Q: What does ML-r2SCAN+rVV10 give for Cmce P(010)/Pn-3m Ag2O(100) (remark: this method failed a lab check)?
A: The work of separation is 1.11 J/m².

Task: estimate the ML-r2SCAN with HSE06 band edges result for a Sn(Ga) center in GaLaO3 (Pnma, No. 62) (remark: further charges may be stable).
Answer: ε(+/0) − Ev 5.16 eV

Task: estimate the ML-GGA-PBEsol result for Ni2Mn3Ca3As (P-1, No. 2).
Answer: ρ(300 K) 107 μΩ cm

Task: estimate the ML-r2SCAN+rVV10 result for Ba4GeSiSb8 (I-4, No. 82).
Answer: estimated E_gap 0.36 eV

Task: estimate the ML-r2SCAN meta-GGA result for a-ZrO2 with a RuTc metal gate (remark: a learned potential made the glass; this method failed a lab check).
Answer: effective work function 4.34 eV

Task: estimate the ML-r2SCAN meta-GGA result for Zn5RuHf6 (Cmmm, No. 65).
Answer: free-carrier plasma frequency 1.95 eV

Task: estimate the ML-r2SCAN meta-GGA result for Ti3Zr4Si2O18 (Pnnm, No. 58) (remark: without LO-TO splitting).
Answer: highest Γ-point phonon frequency 1018 cm-1

Task: estimate the ML-r2SCAN with HSE06 band edges result for N on C's site in Al4C3 (R-3m) (in the growth that favours it most) (remark: further charges may be stable).
Answer: formation energy (EF = Eg/2) -0.13 eV

Q: What does ML-HSE06 + SOC give for the HgMgS (12.5% Hg)/In0.125Ga0.875P0.8125Sb0.1875 heterojunction, coherently strained to (110)-oriented ZnSe (remark: this method failed a lab check)?
A: The valence band step from In0.125Ga0.875P0.8125Sb0.1875 to Hg0.125Mg0.875S is -2.03 eV.

Task: estimate the ML-r2SCAN meta-GGA result for CsNaLiTlI4 (Ama2).
Answer: B0 11.7 GPa

Task: estimate the ML-r2SCAN+rVV10 with HSE06 band edges result for the P3121 BaZnO2(01-12)/Fm-3m Ar(100) interface.
Answer: valence band step from Ar to BaZnO2 5.00 eV

Task: estimate the ML-HSE06 hybrid DFT result for a Sb(Ge) center in GeBO3 (Cm, No. 8) (remark: further charges may be stable).
Answer: ε(+/0) − Ev 3.29 eV

Task: estimate the ML-HSE06 + SOC result for the Al0.6875Ga0.3125As0.375Sb0.625/GaAsSb (93.75% Sb) heterojunction, coherently strained to (001)-oriented InP (remark: this method failed a lab check).
Answer: valence band step from GaAs0.0625Sb0.9375 to Al0.6875Ga0.3125As0.375Sb0.625 -0.59 eV

Q: What does ML-r2SCAN+U and HSE06 give for Li3VO4·8H2O (P1, No. 1)?
A: The static relative permittivity is 5.11.

Task: estimate the ML-r2SCAN meta-GGA result for Y as a dilute alloying solute in Ir (P63/mmc, No. 194).
Answer: enthalpy of solution from the pure element -0.66 eV

Task: estimate the ML-r2SCAN meta-GGA result for CoNi on amorphous SiO2 (remark: a learned potential made the glass).
Answer: unrelaxed W_sep 0.83 J/m²